Every entry in this file is a machine-learned estimate of what the listed functional would return, not a calculated or measured result. Some random noise has been added.

Within estimated HSE06, the cumulative binding energy for a cluster of two C and one Mg substituted next to a vacancy in germanium (remark: all defects neutral) comes to about 2.69 eV.
Method: estimated HSE06; property: pair binding energy (energy of the isolated neutral defects minus that of the neutral pair); structure: SiGe, ordered as zinc blende (the real alloy is random) containing a single Ge vacancy and the Br-on-Si substitution as nearest neighbours; value: 2.49 eV.
The value we adopt for the estimated HSE06 total binding energy of the vacancy-centred Mg2Al2V cluster in silicon (remark: all defects neutral) is 5.83 eV.
Within the estimated HSE06 approximation, the neutral complex binding energy for the nearest-neighbour configuration of Pt substituting for Si and substitutional Cd on the Si site in Si (Fd-3m) takes the value about 0.7 eV.
The estimated HSE06 value of the pairing energy (isolated neutral defects minus neutral pair, positive if bound) for interstitial Hf paired with one N atom in an interstitial position at nearest-neighbour distance in Ge (Fd-3m) is 2.9 eV.
Result for the 1NN complex of Y on the Si sublattice with Re on a host lattice site in Si, estimated HSE06 level, defect-pair binding energy (all species neutral, positive for attraction): 2.5 eV.
Going by estimated HSE06, the binding energy (cost of moving the two defects far apart, all species neutral) for the 1NN complex of the S interstitial with one Cu atom in an interstitial position in silicon should be 0.83 eV.
The estimated HSE06 value of the binding energy (separated minus paired, all defects neutral) for interstitial Al and Bi at a site normally held by Si on neighbouring sites in SiGe, ordered as zinc blende (the real alloy is random) is about 0.3 eV.
We consider germanium containing an interstitial Ru atom and one vanadium atom in place of a host Ge atom as nearest neighbours, for which the estimated HSE06 defect-pair binding energy (all species neutral, positive for attraction) is about 1.5 eV.
The trapping energy (energy released when the neutral cluster binds one more neutral interstitial) for the dopant-decorated vacancy Zn2V in germanium with an interstitial Ta atom attached, according to estimated HSE06, is about 2.5 eV.
With estimated HSE06, the binding energy (drop in energy from two distant neutral defects to one neutral pair) for the nearest-neighbour configuration of Y at a site normally held by Si and the Br-on-Si substitution in SiGe, ordered as zinc blende (the real alloy is random) is 2.04 eV.
If estimated HSE06 is used for a complex of B occupying one Ge site and substitutional Hf at nearest-neighbour separation in germanium, the resulting neutral-pair binding energy is 0.7 eV.
Applied to the first-neighbour pair formed by Sn on the Si sublattice and a single H atom replacing Si in SiGe, estimated HSE06 gives the defect-pair binding energy (all species neutral, positive for attraction) as 0.8 eV.
For the Ta-on-Si substitution next to a single N interstitial in SiGe (F-43m), the pair binding energy (energy of the isolated neutral defects minus that of the neutral pair) at the estimated HSE06 level of theory is 2.9 eV.
For reference, the estimated HSE06 cluster binding energy (isolated neutral vacancy and dopants minus the neutral cluster) for a cluster of two In and two Al substituted next to a vacancy in Ge (Fd-3m) is 3.2 eV.
We consider an extra Li atom between lattice sites attached to a vacancy whose nearest neighbours include four B in silicon, for which the estimated HSE06 interstitial trapping energy (energy before capture minus energy after, neutral charge states throughout) is about 1.7 eV.
The estimated HSE06 functional places the total binding energy (neutral cluster relative to all its separate neutral parts, positive if bound) for a vacancy decorated with one P and three N on adjacent substitutional sites in germanium at 7.01 eV.
For an extra Al atom between lattice sites held at a complex of one vacancy and one P on adjoining lattice sites in Si (remark: all defects neutral), we find the estimated HSE06 interstitial trapping energy to be 6.1 eV.
